According to ML-r²SCAN, IrGa3Sn (P-1) has a density of states at the Fermi level of 0.321 per eV per atom. According to ML-r2SCAN+U, Fr3Zn2O8 (R-3m) has a density of states at the Fermi level of 0.566 per eV per atom. According to ML-r²SCAN, Sc3Au4Pt (P4/mmm) has a density of states at the Fermi level of 0.527 per eV per atom. At the ML-r²SCAN level, Y2ScFe2Ge4 (C2/m) shows a density of states at the Fermi level of 0.420 per eV per atom.